Approximate values: calculated results with some random noise added.

If approximate PBE0 is used for the Ta-C pair (Ta(Hf)–C(O)) in monoclinic hafnium dioxide, the resulting transition level ε(3+/4+) measured from the VBM is about 2.74 eV.
For the Si₀.₅Ge₀.₅-on-Si(110) heterojunction (remark: the alloy is an ordered stand-in), we find the approximate HSE06 valence band offset of Si₀.₅Ge₀.₅ with respect to Si to be 0.46 eV.
What does approximate r2SCAN+rVV10 with HSE06 band edges give for the conduction band offset of the top layer with respect to the bottom layer of LaOCl on HfSeS? about 2.79 eV.
The transition level ε(1−/0) measured down from the CBM that approximate HSE06 assigns to the Ta-Cl pair (Ta(Mo)–Cl(S)) in 2H-molybdenum(IV) sulfide is 0.22 eV.
Approximate r2SCAN (VASP, relaxed) predicts the change in electron Schottky barrier height for Sb for Si in plane 1 (site 3, with 4 Ti and 3 Si as neighbours) at a contact of amorphous Ti0.62Si0.38 on Si, sample 2 to be -0.31 eV.
In this work, the transition level ε(0/2+) measured from the VBM for the F-Bi pair (Fᵢ–Bi(Si)) in elemental silicon at the approximate r²SCAN level is about -0.42 eV.
